Machine-learning estimates for materials that may not exist (not calculations).

silver tetrathioarsenate (Ag$_3$AsS$_4$) (Pmn2$_1$, orthorhombic), Ni dopant on an As site (NiAs)
functional: ML-r2SCAN with HSE06 band edges
remark: further charges may be stable
trap level E$_t$ − E$_v$ (1-/0): 0.87 eV

AgNaO$_4$Y$_2$ (P2/m, monoclinic)
functional: ML-r2SCAN
m$_e$*: 0.74 m₀

a-Al-La-O-N (cation ratio Al:La = 73:27, N/(N+O) = 0.24)
functional: ML-r2SCAN
remark: a learned potential made the glass
zero-frequency dielectric constant: 14.2

LuScCu4 (F-43m)
functional: ML-r2SCAN
modulus of rigidity: 46.6 GPa

Cr$_2$Fe$_2$O$_9$ (P$\bar{1}$, triclinic), (0 0 1) slab
functional: ML-r2SCAN+U+rVV10
ionization potential: 8.14 eV

CuAu (101)/W$_2$B (101) (CuAl2 type) stack
functional: ML-r2SCAN+rVV10
remark: this method failed a lab check
separation work: 3.63 J/m^2

amorphous Si61La28Sc11 oxide
functional: ML-r2SCAN
remark: a learned potential made the glass
formation energy: -3.25 eV atom⁻¹

C$_4$N$_3$Sb (Ima2, orthorhombic)
functional: ML-r2SCAN
electronic part of the relative permittivity at the r²SCAN level: 3.64

Al$_4$GaGeSc$_2$ (C2/m, monoclinic), (1 1 $\bar{2}$) slab
functional: ML-r2SCAN
WF: 4.11 eV

Ga$_4$GeO$_7$ (Pmn2$_1$, orthorhombic)
functional: ML-HSE06
ion-clamped dielectric constant: 3.11

argentic oxide (AgO) (Pm$\bar{3}$m, cubic)
functional: ML-r2SCAN, from the Fermi surface
mean intraband plasma frequency: 5.37 eV

Cu (111)/SrF$_2$ (111) (fluorite type) stack
functional: ML-r2SCAN+rVV10
remark: this method failed a lab check
separation work: 0.45 J/m^2

C$_6$H$_{18}$Mn$_2$O$_{16}$ (Cc, monoclinic)
functional: ML-r2SCAN+U and HSE06
static dielectric constant: 4.99

YScO$_3$/LaAl$_x$In$_{1-x}$O$_3$ (x = 0.75) heterostructure (substrate: K$_{0.5}$Ag$_{0.5}$Ta$_{0.75}$Sb$_{0.25}$O$_3$(001))
functional: an ML model of a dielectric-dependent hybrid + spin-orbit coupling
remark: this method failed a lab check
CBO (LaAl$_{0.75}$In$_{0.25}$O$_3$ relative to YScO$_3$): -0.45 eV

O$_8$TlV$_4$ (R3m, rhombohedral), (0001) slab
functional: ML-r2SCAN
r²SCAN ΔE$_{ads}$(N): 1.29 eV

BiLaO$_8$V$_2$ (I$\bar{4}$m2, tetragonal)
functional: ML-r2SCAN
m$_h$*: 1.62 m₀

ZrSi2-type HfGe$_2$ (021) on rhombohedral NaInS$_2$ (10$\bar{1}$4)
functional: ML-r2SCAN+rVV10 with HSE06 band edges
remark: this method failed a lab check
n-SBH: 0.65 eV

Cs2GeSe3 (C2/m)
functional: ML-r2SCAN+rVV10
m$_h$*: 2.66 m₀

CaIn2P2 (P63/mmc), P vacancy
functional: ML-r2SCAN+rVV10 with HSE06 band edges
remark: further charges may be stable
trap level E$_t$ − E$_v$ (0/1+): 0.17 eV

Ir9Sn3B4 (P-62c)
functional: ML-r2SCAN
predicted E$_g$: 0.00 eV

Rb3Ba7ThTa7F56 (P21/c)
functional: ML-r2SCAN
electronic part of the relative permittivity at the r²SCAN level: 2.28

tetragonal MoSi$_2$ (001) on cubic SrO (100)
functional: ML-r2SCAN+rVV10 with HSE06 band edges
remark: this method failed a lab check
n-SBH: 1.78 eV

InO$_7$Rb$_4$Si$_2$ (P$\bar{1}$, triclinic), (0 1 $\bar{1}$) slab, from the bulk band edges
functional: ML-r2SCAN
ionization potential: 3.28 eV

amorphous Nb71Ni23Ba6 oxynitride with 34% N
functional: ML-r2SCAN+rVV10
remark: a learned potential made the glass
formation energy: -2.11 eV atom⁻¹